Surrogate-model predictions

Task: estimate the ML-HSE result for the germanium-cadmium pair (GeAl–CdAl) in theta-Al<sub>2</sub>O<sub>3</sub>.
Answer: E<sub>b</sub> for E<sub>F</sub> at the CBM (energy released on pairing) -0.25 eV

Task: estimate the ML-HSE result for the hafnium-arsenic pair (HfLa–AsLa) in A-La<sub>2</sub>O<sub>3</sub>.
Answer: E<sub>b</sub> for As<sub>La</sub><sup>4-</sup> + Hf<sub>La</sub><sup>1+</sup> ⇌ (As<sub>La</sub>–Hf<sub>La</sub>)<sup>3-</sup> (energy released on pairing) 0.88 eV

Task: estimate the ML-estimated HSE result for the vacancy-tungsten pair (VZn–WZn) in cubic ZnS.
Answer: E<sub>b</sub> for W<sub>Zn</sub><sup>2+</sup> + V<sub>Zn</sub><sup>2-</sup> ⇌ (W<sub>Zn</sub>–V<sub>Zn</sub>)<sup>0</sup> (energy released on pairing) 1.83 eV

Q: What does ML-predicted HSE give for Al on W's site next to a vacancy of S in 2H-WS2 (P63/mmc)?
A: The E<sub>b</sub> for E<sub>F</sub> at midgap (energy released on pairing) is 0.46 eV.

Task: estimate the surrogate HSE result for B on Zr's site next to La on Zr's site in monoclinic ZrO2 (P21/c).
Answer: E<sub>b</sub> for neutral pair from neutral constituents (energy released on pairing) 1.89 eV

Q: What does surrogate HSE give for Ti on In's site next to Y on In's site in CuAu-I ordered InGaAs2 (P-4m2) (an ordered alloy)?
A: The E<sub>b</sub> for E<sub>F</sub> at midgap (energy released on pairing) is 0.02 eV.

Task: estimate the ML-predicted HSE result for the nitrogen-gallium pair (NO–GaO) in B4 ZnO.
Answer: E<sub>b</sub> for E<sub>F</sub> at midgap (energy released on pairing) 1.96 eV

Q: What does estimated HSE give for the silicon-palladium pair (Si<sub>i</sub>–Pd<sub>Si</sub>) in diamond cubic Si (Fd-3m, #227)?
A: The E<sub>b</sub> for Pd<sub>Si</sub><sup>0</sup> + Si<sub>i</sub><sup>0</sup> ⇌ (Pd<sub>Si</sub>–Si<sub>i</sub>)<sup>0</sup> (energy released on pairing) is 2.47 eV.

Q: What does surrogate HSE give for the carbon-zinc pair (C<sub>i</sub>–Zn<sub>Y</sub>) in cubic Y<sub>2</sub>O<sub>3</sub>?
A: The E<sub>b</sub> for Zn<sub>Y</sub><sup>1-</sup> + C<sub>i</sub><sup>4+</sup> ⇌ (Zn<sub>Y</sub>–C<sub>i</sub>)<sup>3+</sup> (energy released on pairing) is 2.84 eV.

Q: What does ML-estimated HSE give for the lithium-bromine pair (LiGa–BrO) in β-Ga<sub>2</sub>O<sub>3</sub>?
A: The E<sub>b</sub> for neutral pair from neutral constituents (energy released on pairing) is 4.31 eV.

Task: estimate the surrogate HSE result for the tantalum-nitrogen pair (TaTi–NO) in tetragonal SrTiO<sub>3</sub> (I4/mcm, #140).
Answer: E<sub>b</sub> for N<sub>O</sub><sup>2+</sup> + Ta<sub>Ti</sub><sup>1+</sup> ⇌ (N<sub>O</sub>–Ta<sub>Ti</sub>)<sup>3+</sup> (energy released on pairing) -0.15 eV

Task: estimate the ML-estimated HSE result for the zinc-germanium pair (ZnGa–GeGa) in wurtzite GaN (P6<sub>3</sub>mc, #186).
Answer: E<sub>b</sub> for neutral pair from neutral constituents (energy released on pairing) 3.38 eV